{"compound": "PbIn₂Se₄", "space_group": "Pnma", "system": "(302) face", "method": "ML-r2SCAN+rVV10", "surface energy σ [J m-2]": 0.50}
{"compound": "ZnₓCd₁₋ₓSe (x = 0.6875)/In₀.₆₂₅Al₀.₃₇₅As₀.₈₁₂₅P₀.₁₈₇₅ heterojunction, coherently strained to (001)-oriented InP", "method": "ML-HSE06+SOC", "remark": "this method failed a lab check", "barrier height for holes going from the first layer to the second layer [eV]": -0.56}
{"compound": "ScVBiSn", "space_group": "F4̄3m", "method": "ML-r2SCAN, quasi-harmonic to first order", "average linear CTE at 300 K (r2SCAN) [×10⁻⁶ K⁻¹]": 13.1}
{"compound": "SeSn2GeTe4", "space_group": "P2/m", "method": "ML-r2SCAN+rVV10", "bulk modulus B_0 [GPa]": 46.6}
{"compound": "W₂N₃", "space_group": "P3₁", "method": "ML-r2SCAN, from the Fermi surface", "average plasma frequency [eV]": 0.50}
{"compound": "Pm-3m ZrRu(110) on R-3m GeSb2Te4(0001)", "method": "ML-r2SCAN+rVV10 with HSE06 band edges", "remark": "this method failed a lab check", "Schottky barrier to the conduction band [eV]": -0.06}
{"compound": "SrF₂(111) [Fm3̄m]/IrF₃(0001) [R3̄c]", "method": "ML-r2SCAN+rVV10", "remark": "this method failed a lab check", "W_sep [J m-2]": 1.41}
{"compound": "Nb₆C₅(111̄) [C2/m]/MgO₂H₂(0001) [P3̄m1] Schottky contact", "method": "ML-r2SCAN+rVV10 with HSE06 band edges", "remark": "this method failed a lab check", "Schottky barrier to the conduction band [eV]": 1.72}